Estimated by a model fitted to DFT

litharge-type SnO, substitutional Y on the Sn site in the first coordination shell of the Ti_Sn substitutional defect by estimated HSE06 → binding energy (positive if they attract) (Fermi level at the conduction band's bottom) 0.03 eV
4H-SiC, gallium replacing a silicon atom next to a selenium atom occupying a carbon site by surrogate HSE06 → energy released by the reaction Ga_Si(-1) + Se_C(0) → Ga_Si–Se_C(-1) 0.5 eV
zinc-blende CdTe, Y replacing a Cd atom beside Ga at a Cd site by ML-HSE06 → association energy for Ga_Cd(+1) + Y_Cd(+1) → Ga_Cd–Y_Cd(+2) -0.2 eV
HfO2 (Pca21), H_i-Li_i pair by estimated HSE06 → binding energy (positive if they attract) (H_i(-1) + Li_i(+1) → H_i–Li_i(0)) 0.42 eV
alpha-Al2O3 (R-3c), Zr in place of one Al atom paired with a Fe atom at an interstitial site by estimated HSE06 → binding energy (positive if they attract) (Zr_Al(0) + Fe_i(0) → Zr_Al–Fe_i(0)) 1.01 eV
monoclinic Ga2O3, Zr_Ga-Cr_i complex by ML-predicted HSE06 → binding energy at E_F = the conduction band's bottom 0.15 eV
diamond, Al on C's site next to interstitial Cr by ML-HSE06 → fixed-charge binding energy for Al_C(-1) + Cr_i(+1) → Al_C–Cr_i(0) 1.91 eV
wurtzite ZnO, first-neighbour pair formed by the Na_Zn substitutional defect and a single Sr atom replacing Zn by ML-HSE06 → energy gain upon Na_Zn(-1) + Sr_Zn(0) + h⁺ → Na_Zn–Sr_Zn(0) 0.16 eV